Values estimated by a neural network for possibly hypothetical materials

## a-Ti0.65Y0.23Si0.12O1.885
ML-r2SCAN+rVV10 results
remark: a learned potential made the glass
formation energy: -3.42 eV per atom

## MnAgCO3 (P2_1/c), indium replacing silver (InAg)
ML-r2SCAN with HSE06 band edges results
remark: further charges may be stable
trap level Et − Ev (0/-): 2.16 eV

## Hg0.375Zn0.625S0.3125Te0.6875/In0.875Ga0.125As0.6875P0.3125 grown on GaSb(110)
ML-HSE06+SOC results
remark: this method failed a lab check
conduction-band edge of In0.875Ga0.125As0.6875P0.3125 above that of Hg0.375Zn0.625S0.3125Te0.6875: -0.44 eV

## Ag2MgSiTe4 (I-42m), Ru on Si's site
ML-r2SCAN+rVV10 with HSE06 band edges results
remark: further charges may be stable
trap level Et − Ev (0/-): 0.88 eV

## hexagonal InN(0001)A/cubic BN(100) heterojunction
ML-r2SCAN+rVV10 with HSE06 band edges results
valence-band edge of InN above that of BN: 0.34 eV

## Ca6Cu6BiSbP4 (P-6), single P ↔ Ca site swap, charge: 0
ML-r2SCAN+rVV10 results
ΔE for site exchange of a nearby atom pair: 4.39 eV

## Ca-La-Mg compound Ca3LaMg8 (R3m), (0001) slab
ML-DFT (PBEsol) results
specific surface energy: 0.78 J m-2

## a-As0.3Se0.33S0.37
ML-r2SCAN with HSE06's shift results
remark: a learned potential made the glass; this method failed a lab check
predicted Tauc band gap: 1.78 eV

## gadolinium calcium chromium oxide (Gd2CaCrO6) (P-1)
ML-r2SCAN+U results
mh*: 6.3 mₑ

## magnesium barium sulfide (MgBaS2) (P6_3/mmc)
ML-r2SCAN meta-GGA results
formation energy: -1.91 eV per atom

## Ge1−xSnx (x = 0.125)/InxGa1−xAs (x = 0.375) grown on Si0.375Ge0.625(001)
ML-HSE06+SOC results
remark: this method failed a lab check
valence-band edge of Ge0.875Sn0.125 above that of In0.375Ga0.625As: 0.68 eV

## lanthanum tin bismuth oxide (La4SnBiO) (Cmcm), (0 1 0) slab
ML-r2SCAN+rVV10 results
specific surface energy: 0.72 J m-2

## La2BRu2C12 (P63/mmc), (10-10) surface
ML-r2SCAN meta-GGA results
work function: 3.72 eV

## Nb (Im-3m), dilute Mn solute
ML-r2SCAN meta-GGA results
ΔH_sol (elemental solute reference): 0.19 eV

## K6Pu9ScRh2O36 (C2)
ML-r2SCAN meta-GGA results
mh*: 10.0 mₑ

## CaCoFe2Si2 (Cmmm)
ML-r2SCAN meta-GGA results
shear modulus μ: 77 GPa